Compound & Theory & Remark & Work of separation [J/m²] \\
\hline
nickel(111) in contact with cobalt monosilicide (110) & ML-r²SCAN+rVV10 & this method failed a lab check & 3.91 \\
tantalum(110) in contact with TaN-terminated tungsten carbide-type tantalum nitride (10$\bar{1}$1) & ML-r²SCAN+rVV10 & this method failed a lab check & 4.25 \\
calcium(001) in contact with Pb-terminated lead titanate (100) & ML-r²SCAN+rVV10 & this method failed a lab check & 1.25 \\
Ag(111) on SiO2(101) (α-cristobalite structure) & ML-r²SCAN+rVV10 & this method failed a lab check & 0.30 \\
W(110) on SiC(11−20) (4H structure) & ML-r²SCAN+rVV10 & this method failed a lab check & 4.03 \\
magnesium(0001) in contact with K-terminated potassium magnesium fluoride (001) & ML-r²SCAN+rVV10 & this method failed a lab check & 0.21 \\
TiN(001) on OsB2(210) (ruthenium diboride structure) & ML-r²SCAN+rVV10 & this method failed a lab check & 2.11 \\
gold(001) in contact with scandium nitride (001) & ML-r²SCAN+rVV10 & this method failed a lab check & 1.43 \\
In(101) on BN(0001) (layered boron nitride structure) & ML-r²SCAN+rVV10 & this method failed a lab check & 0.34 \\
nickel(111) in contact with diniobium carbide (01$\bar{1}$1) & ML-r²SCAN+rVV10 & this method failed a lab check & 4.18 \\
osmium(0001) in contact with SrO-terminated strontium titanate (001) & ML-r²SCAN+rVV10 & this method failed a lab check & 0.82 \\
Re(0001) on ZrN(001) (rock salt structure) & ML-r²SCAN+rVV10 & this method failed a lab check & 3.20 \\
Ba(110) on LiYF4(112) (scheelite structure) & ML-r²SCAN+rVV10 & this method failed a lab check & 0.50 \\
K(110) on SnO(001) (litharge structure) & ML-r²SCAN+rVV10 & this method failed a lab check & 0.24 \\
nickel(111) in contact with calcium titanate (100) & ML-r²SCAN+rVV10 & this method failed a lab check & 1.28 \\
Ag(111) on Ni2B(101) (CuAl2 structure) & ML-r²SCAN+rVV10 & this method failed a lab check & 2.76 \\